Tl<sub>7</sub>FeO<sub>12</sub> [C2/c], Fe and Tl on each other's sites, charge: 0 by ML-r2SCAN → E<sub>f</sub> (close antisite pair) 0.5 eV
ordered PoTe<sub>0.25</sub>S<sub>0.75</sub> [R3m], Po and Te on each other's sites, charge: 0 by ML-r2SCAN+rVV10 → E<sub>f</sub> (close antisite pair) -0.2 eV
Be<sub>7</sub>P<sub>3</sub>ON<sub>9</sub> [Pmc2<sub>1</sub>], P and N on each other's sites, charge: 0 by ML-r2SCAN → E<sub>f</sub> (close antisite pair) 6.6 eV
gallium(III) arsenide (GaAs) [F-43m], As and Ga on each other's sites, charge: 0 by ML-r2SCAN → E<sub>f</sub> (close antisite pair) 2.8 eV
Ta<sub>3</sub>Ga<sub>2</sub> [P4/mbm], Ga and Ta on each other's sites, charge: 0 by ML-r2SCAN → E<sub>f</sub> (close antisite pair) 4.3 eV
MgCuP [P4/nmm], Mg and Cu on each other's sites, charge: 0 by ML-r2SCAN+rVV10 → E<sub>f</sub> (close antisite pair) 1.5 eV
GeSb<sub>3</sub>S<sub>6</sub> [Cmc2<sub>1</sub>], S and Sb on each other's sites, charge: 0 by ML-r2SCAN → E<sub>f</sub> (close antisite pair) 1.4 eV
SrCuAs2O7 [P21/c], Cu and Sr on each other's sites, charge: 0 by ML-r2SCAN → E<sub>f</sub> (close antisite pair) 2.6 eV